Predictions of a model fitted to DFT

Crystal & Symmetry & Method & Shear modulus [GPa] \\
\hline
Ti6Mn4Zn5Cu10 & R3m & ML-r²SCAN & 53 \\
orthorhombic Ag$_8$SiS$_6$ & - & ML-r²SCAN & 13.8 \\